Properties predicted by machine learning for real and hypothetical materials

[ML-r²SCAN+rVV10] glassy Ba–Ge–O (23 at.% Ba, 18 at.% Ge and 59 at.% O) (remark: a learned potential made the glass): dens. = 5.09 g/cm3
[ML-DFT-r2SCAN] a-SiO2/(Cs,Th)O_x/a-HfO2 (Cs:Th = 75:25 in the interlayer) (remark: a learned potential made the glass; this method failed a lab check; the HfO2 is largely crystalline): shift in threshold voltage = -1.699 V